Neural-network predictions for real and hypothetical materials

[ML-r²SCAN+rVV10] amorphous Hf0.37Al0.28La0.27Zr0.08O1.72 (remark: a learned potential made the glass): formation energy per atom = -3.6 eV per atom
[ML-r²SCAN+rVV10] amorphous Y0.61Ta0.39O1.89 (remark: a learned potential made the glass): formation energy per atom = -3.6 eV per atom
[ML-r²SCAN+rVV10] amorphous Se0.66W0.26Ge0.08 (remark: a learned potential made the glass): formation energy per atom = -0.4 eV per atom
[ML-r²SCAN+rVV10] amorphous In0.78Sn0.12Hf0.1Ox (remark: a learned potential made the glass): formation energy per atom = -2.0 eV per atom